CrNb2Te4(10-18) surface (#164); ML-r2SCAN; work function: 4.75 eV
V3P(110) surface (#86); ML-r2SCAN; work function: 3.58 eV
ZrLi3H(111) surface (#221); ML-r2SCAN; work function: 3.23 eV
RuGe2(112) surface (#140); ML-r2SCAN; work function: 4.53 eV
Rh3Ge(221) surface (#221); ML-r2SCAN+rVV10; work function: 4.75 eV
Pt3Bi2Sb2(11-1) surface (#14); ML-r2SCAN; work function: 4.40 eV
Ca4Ir2RuC5(101) surface (#123); ML-r2SCAN; work function: 2.91 eV
ScTi2N2O2(10-10) surface (#157); ML-r2SCAN; work function: 3.26 eV
KCaLi2(311) surface (#123); ML-r2SCAN; work function: 2.49 eV
VFe2Ir(201) surface (#123); ML-r2SCAN; work function: 4.58 eV
MnTiN2(10-10) surface (#164); ML-r2SCAN; work function: 4.23 eV
YCr5Fe7(013) surface (#19); ML-r2SCAN; work function: 3.90 eV
Nb6BiSn(111) surface (#210); ML-r2SCAN; work function: 3.90 eV
MgIn3(110) surface (#64); ML-r2SCAN; work function: 3.95 eV
RbLiSnSb2 (I-4m2), (116) surface; ML-r2SCAN; work function: 3.74 eV
CrPd(10-1) surface (#11); ML-r2SCAN; work function: 4.30 eV
Ru5SrSi2(213) surface (#140); ML-PBEsol; work function: 3.84 eV
TmFe4Si2(120) surface (#58); ML-r2SCAN; work function: 4.06 eV
Sr3O2I (P-3m1), (10-11) surface; ML-r2SCAN; work function: 2.68 eV
Ca5LaDyGa5Rh2(02-21) surface (#160); ML-r2SCAN; work function: 2.86 eV
Au5BO4 (P21/c), (100) surface; ML-r2SCAN; work function: 5.76 eV
Hf2ZrN(110) surface (#71); ML-PBEsol; work function: 3.70 eV
Zr3Cd2B4(0001) surface (#160); ML-r2SCAN; work function: 4.34 eV
V2Co4Ge2MoC2 (R-3m), (0001) surface; ML-r2SCAN; work function: 4.97 eV